Output of a DFT surrogate for real and hypothetical materials (not calculations)

At the ML-r2SCAN level, YPtGeN (P4/nmm) shows an estimated band gap of 0.00 eV.
At the ML-r2SCAN+rVV10 level, rhombohedral InSe(0001) covered by InSb(110) (remark: this method failed a lab check) shows a work of separation of 0.21 J/m².
At the ML-r2SCAN with HSE06 band edges level, Al substituting for Hf in Mg3HfZr2N6 (C2/m) (at the allowed chemical potentials that minimize its formation energy) (remark: further charges may be stable) shows a formation energy with Fermi level in mid gap of 1.70 eV.
At the ML-r2SCAN+U+rVV10 level, La4Al6Cu7O22 (P4122) (remark: without LO-TO splitting) shows a top optical phonon of 794 cm⁻¹.
At the ML-r2SCAN level, ZrPt2Ir (P4/mmm) shows a plasma frequency of 4.60 eV.
At the ML-r2SCAN level, Ba2Zn2Ga3 (C2/m) shows a shear modulus of 20.8 GPa.
At the ML-r2SCAN level, amorphous Si71La18B11 (remark: a learned potential made the glass) shows a density of 4.56 g/cm³.
At the ML-r2SCAN level, Rb3AsO4 (Pnma) shows a mean linear thermal expansion at 300 K of 24.0 ppm/K.